The numbers that follow are not calculations or measurements: all are machine-learned estimates of what the specified method would give. Some random noise has been added.

The estimated r2SCAN data give the best-site segregation energy for Ni3Ge (Cu3Au type) on Ge(001) with an interstitial Ag atom at the interface (remark: an idealized interface) as -2.27 eV.
Note that the estimated HSE06 binding energy for the Sb-on-S substitution next to the Al_i defect in MoS2 (P63/mmc) (remark: all defects neutral) is about 1.19 eV.
We report the estimated HSE06 neutral-state binding energy for the first-neighbour pair formed by C at a site normally held by As and an interstitial Cu atom in zinc-blende BAs as about 1.62 eV.
The estimated r2SCAN number for the work of separation (relaxed separated slabs minus the joined interface, per unit area, with the impurity on its preferred side) of the Pb(111)/molybdenum disilicide-type MoSi2(001) interface with F at 13.7 atoms per nm² (remark: not checked against measurements) is about 0.26 J/m².
When Ge (Fd-3m) containing interstitial H attached to the vacancy-centred Zn3V cluster is treated with estimated HSE06, the attachment energy (one extra neutral interstitial joining a neutral cluster, positive if bound) is 2.0 eV.
The value we adopt for the estimated r2SCAN segregation energy (energy change on moving the dopant from inside the semiconductor to its most stable interface site) of the O_i defect at the Si(001) face beneath a layer of Co (remark: an idealized interface) is -0.8 eV.
In the case of H at a site normally held by N paired with an extra Al atom between lattice sites at nearest-neighbour distance in wurtzite AlN (remark: all defects neutral), the defect-defect binding energy from estimated HSE06 is about 1.4 eV.
Next is interstitial Ru in the interfacial region of YGe/Si(110) (remark: an idealized interface), where estimated r2SCAN puts the dopant segregation energy at about -3.4 eV.
According to estimated r2SCAN, the interfacial segregation energy (energy at the preferred interface site, taking the semiconductor interior as zero) for the Mo interstitial at the interface of V2C (relaxed from COD 1533881) on Si(001) (remark: an idealized interface) equals -2.2 eV.
When Sn on the Si sublattice where Mo3Si (A15) meets Si(110) (remark: an idealized interface) is treated with estimated r2SCAN, the interfacial dopant segregation energy is about -0.3 eV.
